None of the values below was calculated or measured; each is a machine-learned estimate of what the named method would yield. Some random noise has been added.

Within the surrogate HSE06 approximation, the binding energy (positive if they attract) (between neutral defects) for the S interstitial paired with C replacing O in monoclinic Ga₂O₃ takes the value about 2.0 eV.
Turning to the Mg(0001)/B-terminated aluminium diboride-type VB2(0001) boundary decorated with 6.0e14 boron atoms per square centimetre (remark: not checked against measurements), the surrogate r2SCAN impurity-modified work of separation amounts to about 1.9 J m⁻².
For reference, the surrogate r2SCAN segregation energy per dopant atom for the sodium interstitial at the buried interface of PdGa5 (relaxed from COD 1522867)-covered Si(110) (remark: an idealized interface) is -1.8 eV.
Density functional theory with surrogate r2SCAN puts the segregation energy (energy change on moving the dopant from inside the semiconductor to its most stable interface site) for an interface between Fe3Si and SiGe(110) containing tungsten at an interstitial site (remark: an idealized interface) at -4.13 eV.
As for the P2TeV complex in α-germanium, the total association energy (energy released when the vacancy and all dopants come together, all species neutral) with surrogate HSE06 comes out at 5.0 eV.
